Machine-learning estimates, not calculations

We ran ML-predicted r²SCAN+rVV10 on V₃S(110) on top of Hf₂Si(001) and found that its work of separation is 3.53 J/m².

When Y₄C₅(110) on top of YCu₅(10-10) is calculated with ML-predicted r²SCAN+rVV10, the work of separation is 2.09 J/m².

When Ti₃AlN(100) on top of LaAsTe(100) is calculated with ML-predicted r²SCAN+rVV10 (remark: this method failed a lab check: work of separation), the work of separation is 2.11 J/m².

We ran ML-predicted r²SCAN+rVV10 on Ti(0001) on WSi-ended W5Si3(110) (W5Si3 structure) (remark: this method has passed no lab check, and failed one on pairs that react) and found that its work of separation is 5.01 J/m².

When SrSnO₃(010) on top of SrS₂(112) is calculated with ML-predicted r²SCAN+rVV10, the work of separation is 1.36 J/m².

We ran ML-predicted r²SCAN+rVV10 on Ti₃Al(20-21) on top of Pt₂B(0001) and found that its work of separation is 5.02 J/m².

When TmNiSb(110) on top of BaCu₂S₂(100) is calculated with ML-predicted r²SCAN+rVV10, the work of separation is 1.91 J/m².

We ran ML-predicted r²SCAN+rVV10 on P-4m2 HgCdTe2(100) [zincblende (110)] on I-4 BAsO4(100) and found that its work of separation is 0.44 J/m².

When R-3m CuAlO2(01-12) on Pnma BeAl2O4(100) is calculated with ML-predicted r²SCAN+rVV10, the work of separation is 1.24 J/m².

We ran ML-predicted r²SCAN+rVV10 on Fd-3m Co3O4(100) on P-4m2 AlInAs2(001) [zincblende (100)] and found that its work of separation is 2.05 J/m².

When I4/mmm ZrH2(101) on Cmcm ScGe2(010) is calculated with ML-predicted r²SCAN+rVV10, the work of separation is 2.43 J/m².

When Mo₅Ge₃(110) on top of Hf₅Ge₃(10-10) is calculated with ML-predicted r²SCAN+rVV10, the work of separation is 3.9 J/m².